Q: What does ML-HSE06 with spin–orbit coupling give for the Cd$_{0.4375}$Zn$_{0.5625}$Se–In$_{0.5}$Al$_{0.4375}$Ga$_{0.0625}$As heterointerface, pseudomorphic on Ge(110) (remark: this method failed a lab check)?
A: The VBO (first layer relative to the second layer) is -0.74 eV.

Q: What does ML-HSE06 with spin–orbit coupling give for the ZnTe–In$_{0.375}$Al$_{0.5625}$Ga$_{0.0625}$As$_{0.9375}$P$_{0.0625}$ heterointerface, pseudomorphic on InP(001) (remark: this method failed a lab check)?
A: The VBO (first layer relative to the second layer) is 0.36 eV.

Task: estimate the ML-HSE06 with spin–orbit coupling result for Al0.3125Ga0.6875Sb/In0.25Al0.5625Ga0.1875As on AlAs0.375Sb0.625(110) (remark: this method failed a lab check).
Answer: VBO (first layer relative to the second layer) 0.84 eV

Q: What does ML-HSE06 with spin–orbit coupling give for the Ga$_{0.375}$Al$_{0.625}$N–Al$_{0.875}$In$_{0.125}$N heterointerface, pseudomorphic on Al$_{0.25}$Ga$_{0.75}$N(10$\bar{1}$0) (remark: this method failed a lab check)?
A: The VBO (first layer relative to the second layer) is 0.06 eV.

Task: estimate the ML-HSE06 with spin–orbit coupling result for the Ga$_{0.625}$In$_{0.375}$As–Ga$_{0.6875}$Al$_{0.3125}$P heterointerface, pseudomorphic on GaP(001) (remark: this method failed a lab check).
Answer: VBO (first layer relative to the second layer) 1.05 eV

Task: estimate the ML-HSE06 with spin–orbit coupling result for the GaSb–Ga$_{0.5625}$Al$_{0.4375}$As heterointerface, pseudomorphic on In$_{0.375}$Ga$_{0.625}$As(001) (remark: this method failed a lab check).
Answer: VBO (first layer relative to the second layer) 1.08 eV

Q: What does ML-HSE06 with spin–orbit coupling give for the In$_{0.3125}$Ga$_{0.6875}$As$_{0.8125}$Sb$_{0.1875}$–Al$_{0.3125}$Ga$_{0.6875}$As$_{0.8125}$P$_{0.1875}$ heterointerface, pseudomorphic on InP(001) (remark: this method failed a lab check)?
A: The VBO (first layer relative to the second layer) is 0.23 eV.

Task: estimate the ML-HSE06 with spin–orbit coupling result for the Ga$_{0.0625}$In$_{0.9375}$P–AlSb$_{0.9375}$As$_{0.0625}$ heterointerface, pseudomorphic on InAs(001) (remark: this method failed a lab check).
Answer: VBO (first layer relative to the second layer) -0.43 eV

Task: estimate the ML-HSE06 with spin–orbit coupling result for the Al$_{0.125}$Ga$_{0.875}$As$_{0.5625}$Sb$_{0.4375}$–GaSb$_{0.6875}$As$_{0.3125}$ heterointerface, pseudomorphic on Ge(110) (remark: this method failed a lab check).
Answer: VBO (first layer relative to the second layer) -0.33 eV

Q: What does ML-HSE06 with spin–orbit coupling give for Hg0.5Cd0.5S/Ge0.875Sn0.125 on InP(001) (remark: this method failed a lab check)?
A: The VBO (first layer relative to the second layer) is -1.42 eV.

Q: What does ML-HSE06 with spin–orbit coupling give for the Ga$_{0.8125}$In$_{0.1875}$As–Al$_{0.8125}$Ga$_{0.1875}$As$_{0.75}$P$_{0.25}$ heterointerface, pseudomorphic on GaAs(001) (remark: this method failed a lab check)?
A: The VBO (first layer relative to the second layer) is 0.63 eV.

Task: estimate the ML-HSE06 with spin–orbit coupling result for the Hg$_{0.6875}$Zn$_{0.1875}$Cd$_{0.125}$Te–Mg$_{0.75}$Cd$_{0.25}$Te heterointerface, pseudomorphic on CdTe(001) (remark: this method failed a lab check).
Answer: VBO (first layer relative to the second layer) 0.82 eV